Learned estimates of DFT results for materials that may not exist.

formula & space group & functional & result \\
\hline
SrCa3Si10O6N12 & P1 & ML-DFT-r2SCAN & valence-band hole effective mass 3.06 m_0 \\
O24 V8 Y7 & Cm & ML-r²SCAN+rVV10 & valence-band hole effective mass 6.7 m_0 \\
Cr1 Fe1 O5 Sr2 & P$\bar{6}$m2 & ML-r²SCAN+U & valence-band hole effective mass 4.7 m_0 \\
NaNbS3 & Pna21 & ML-DFT-r2SCAN & valence-band hole effective mass 1.74 m_0 \\
AgGa5Se4S4 & P-42m & ML-HSE06 with spin-orbit coupling where it matters, averaged at 300 K, over all directions & HSE06 mean hole effective mass m$_h$* 1.12 m_0 \\
Ba4 O12 Po1 Pu1 & C2/m & ML-r²SCAN+rVV10 & valence-band hole effective mass 8.2 m_0 \\
La1 Rb2 Sc1 Se6 Sn1 & P3m1 & ML-r²SCAN+rVV10 & valence-band hole effective mass 1.12 m_0 \\
Co1 Li3 O24 Pt4 Sr4 & Pc & ML-r²SCAN+U & valence-band hole effective mass 9.5 m_0 \\
Ba1 O14 P2 Se1 Te1 Zr1 & P$\bar{1}$ & ML-r²SCAN+rVV10 & valence-band hole effective mass 6.0 m_0 \\
Cu1 Mn6 O13 & P$\bar{1}$ & ML-r²SCAN+U & valence-band hole effective mass 8.3 m_0 \\
Ba1 F8 Mg1 Zn2 & P$\bar{1}$ & ML-DFT-r2SCAN & valence-band hole effective mass 7.1 m_0 \\
CuC4NH3I & P-1 & ML-r²SCAN+rVV10 & valence-band hole effective mass 2.87 m_0 \\